Surrogate-model predictions

Formula & Space group & System & Theory & Remark & Result \\
\hline
wurtzite GaN & - & single Re atom replacing Ga with F at an interstitial site as its nearest neighbour & estimated HSE06 & - & energy gain upon Re_Ga(+2) + F_i(-1) → Re_Ga–F_i(+1) 1.25 eV \\
monoclinic HfO2 & P21/c & Fe substituting for Hf paired with Y at a Hf site & ML-estimated HSE06 & - & pair binding energy (Fe_Hf(-2) + Y_Hf(-1) → Fe_Hf–Y_Hf(-3)) -0.34 eV \\
rhombohedral perovskite LaAlO3 & - & B_La-Nb_Al pair & ML-estimated HSE06 & - & complex binding energy, B_La(0) + Nb_Al(+2) → B_La–Nb_Al(+2) 0.76 eV \\
low quartz (SiO2) & - & nearest-neighbor pair of a Br atom occupying an O site and a B_Si substitution & estimated HSE06 & shallow levels aren't counted & transition level below conduction band (0/-2) 0.66 eV \\
crystalline InGaZnO4, with Ga and Zn ordered in rows & - & La_In-Mg_In pair & ML-predicted HSE06 & shallow levels aren't counted & thermodynamic +1/0 level above the valence band 0.26 eV \\
SiC & - & interstitial P atoms with charge +1, 3C & ML-predicted r2SCAN & - & migration barrier 1.94 eV \\
alpha-Al2O3 & R-3c & first-neighbour pair formed by a single P atom replacing Al and one Zr atom in place of a host Al atom & surrogate HSE06 & - & binding energy (attraction positive) for P_Al(-2) + Zr_Al(0) → P_Al–Zr_Al(-2) 1.82 eV \\
wurtzite AlN & - & complex of a Mn_Al substitution and a Li_i interstitial & ML-predicted HSE06 & - & binding energy (attraction positive) for Mn_Al(0) + Li_i(+1) → Mn_Al–Li_i(+1) 0.26 eV \\